ML estimates for materials that may not exist (not calculations)

When a-Al–Si–O–N (21.4 at.% Al, 18.3 at.% Si, 43.4 at.% O and 16.9 at.% N) is calculated with ML-DFT (r2SCAN) (remark: a learned potential made the glass), the energy of formation is -2.4 eV per atom.
We ran ML-r2SCAN+D3 on amorphous As26Sb23S51 (remark: a learned potential made the glass) and found that its energy of formation is -0.1 eV per atom.
When a-GeSbTeSe (atomic ratio Ge:Sb:Te:Se = 26:8:51:15) is calculated with ML-r2SCAN+D3 (remark: a learned potential made the glass), the energy of formation is 0.0 eV per atom.
When a-Si–La–O–N (25.3 at.% Si, 12.5 at.% La, 47.9 at.% O and 14.3 at.% N) is calculated with ML-DFT (r2SCAN) (remark: a learned potential made the glass), the energy of formation is -2.7 eV per atom.
We ran ML-DFT (r2SCAN) on a-Sc₁₈.₁Al₁₂.₇Si₇.₇O₆₁.₅ (remark: a learned potential made the glass) and found that its energy of formation is -3.3 eV per atom.
When amorphous As23Ge18Sb52Se7 is calculated with ML-r2SCAN+D3 (remark: a learned potential made the glass), the energy of formation is 0.0 eV per atom.
We ran ML-DFT (r2SCAN) on a-La₁₇.₇Si₁₆.₉Ta₁.₄O₆₄ (remark: a learned potential made the glass) and found that its energy of formation is -3.4 eV per atom.
We ran ML-DFT (r2SCAN) on a-Hf₁₄.₅Y₁₀.₈Ta₈.₄O₆₆.₃ (remark: a learned potential made the glass) and found that its energy of formation is -3.2 eV per atom.